formula, symmetry, case, theory, remark, result
intermetallic DyYFe4, "F-43m, no. 216", -, ML-DFT-r2SCAN, -, shear modulus 38.0 GPa
amorphous B50Zn50 oxide, -, -, ML-r2SCAN with HSE06's shift, a learned potential made the glass; this method failed a lab check, estimated Tauc gap 4.30 eV
Nb3Au–GaN(10-10) interface, -, -, ML-r2SCAN with HSE06 band edges, this method failed a lab check, electron barrier 0.82 eV
O2SeZn3, "P4_2/ncm, no. 138", -, ML-r2SCAN+rVV10, -, electron effective mass 0.179 electron masses
La6CrO12, R-3, -, ML-r2SCAN+U, -, bulk modulus 124 GPa
Ti3Ta, P4/mmm, (111) surface, ML-DFT-r2SCAN, -, work function 4.00 eV
amorphous titanium tantalum oxide (Ti0.7Ta0.3O2.15), -, -, ML-r2SCAN with HSE06's shift, a learned potential made the glass; this method failed a lab check, estimated Tauc gap 4.13 eV
AlSb3Se6, "P2_1/m, no. 11", -, ML-r2SCAN+rVV10, -, estimated band gap 0.85 eV
NaZn4As3, R-3m, (0001) surface, ML-r2SCAN+rVV10, -, ionization energy 2.29 eV
"In0.1875Ga0.8125As0.125P0.875/AlAsSb (87.5% Sb) interface, pseudomorphic on InP(001)", -, -, ML-HSE06 + spin-orbit coupling, this method failed a lab check, electron barrier from the first layer into the second 0.42 eV
ZnSiAg6Pd3Pt3, P1, -, ML-DFT-r2SCAN, -, shear modulus 39.5 GPa
BaLa2S4, Pnma, -, ML-r2SCAN+rVV10, -, mean lattice thermal conductivity with one isotope of each element at 300 K by the Boltzmann equation in r2SCAN 1.96 W/(m K)